## a-P0.41Si0.34Zn0.25Ox
ML-r²SCAN results
remark: a learned potential made the glass
zero-frequency dielectric constant: 5.39

## amorphous calcium silicon oxynitride (Ca0.72Si0.28O0.915N0.243)
ML-r²SCAN+rVV10 results
remark: a learned potential made the glass
Young's modulus of elasticity: 84 GPa

## orthorhombic Cu3Sn(001) contact on tetragonal MgSb2O6(100)
ML-r²SCAN+rVV10 with HSE06 band edges results
remark: this method failed a lab check
Schottky barrier to the conduction band: -0.01 eV

## Hf3TiSiGe3 (R3m), Ge migration by the vacancy mechanism, charge: 2, path: the easiest
ML-r²SCAN+rVV10 on a learned potential's paths results
migration energy: 1.04 eV

## tantalum metal (P63/mmc), dilute limit of Fe doping
ML-r²SCAN results
E_sol relative to the pure solute element: 0.44 eV

## P(OCN)F (Pnma)
ML-r²SCAN and r²SCAN+rVV10 results
high-frequency dielectric constant: 2.60

## thallium indium sulfide (P63/mmc), (21-30)-oriented surface
ML-r²SCAN+rVV10 results
E_vac − E_VBM: 5.13 eV

## Ni-Pd-Sn compound Ni7PdSn8 (P1)
ML-r²SCAN results
enthalpy of formation: -0.22 eV per atom

## lithium palladium oxide (Li2PdO2) (Immm), thulium-on-lithium substitution (Tm_Li)
ML-r²SCAN with HSE06 band edges results
remark: further charges may be stable; 4f levels left out
transition level ε(+/0) measured from the VBM: 2.20 eV

## cubic Cu(111) contact on cubic Ge(110)
ML-r²SCAN+rVV10 with HSE06 band edges results
remark: this method failed a lab check
Schottky barrier to the conduction band: 0.62 eV

## interface between Fe(110) and B2O3(01−11)
ML-r²SCAN+rVV10 with HSE06 band edges results
Schottky barrier to the conduction band: 3.29 eV

## scandium iridium bismuth telluride (Sc4Ir4BiTe3) (P-43m), (331)-oriented surface
ML-r²SCAN results
surface energy σ: 1.21 J/m²